# Values estimated by a neural network for materials that may not exist

| crystal | symmetry | theory | result |
|---|---|---|---|
| monoclinic CuNpLiGe2S5 | P2_1/m, No. 11 | ML-r2SCAN | hole effective mass 1.2 m₀ |
| orthorhombic MnSr2Sb2 | Cmc2_1, No. 36 | ML-r²SCAN+rVV10 | hole effective mass 0.9 m₀ |
| monoclinic ordered Hg0.5Zn0.5O | Cm, No. 8 | ML-r2SCAN | hole effective mass 1.5 m₀ |
| rhombohedral H25C23N9 | R3, No. 146 | ML-r²SCAN+rVV10 | hole effective mass 12 m₀ |
| CeBr2Cl6 | C2/c | ML-r²SCAN+rVV10 | hole effective mass 5 m₀ |
| PbSb2O3Cl2 | P-1 | ML-r²SCAN+U+rVV10 | hole effective mass 2.1 m₀ |
| K5H3Cl2 | P-1 | ML-r²SCAN+rVV10 | hole effective mass 10 m₀ |
| tetragonal FeHgSe2 | P-4m2, No. 115 | ML-r²SCAN+rVV10 | hole effective mass 1.5 m₀ |
| monoclinic PtBaO3 | C2/m, No. 12 | ML-r2SCAN | hole effective mass 2.8 m₀ |
| tetragonal Pa2ScYO8 | P-42m, No. 111 | ML-r2SCAN | hole effective mass 1.5 m₀ |
| hexagonal Zn3O5C | P6_3/mmc, No. 194 | ML-r²SCAN+rVV10, averaged at 300 K | mean hole effective mass mh* 1.9 m₀ |
| orthorhombic Bi3PO7 | C222_1, No. 20 | ML-r2SCAN | hole effective mass 1.7 m₀ |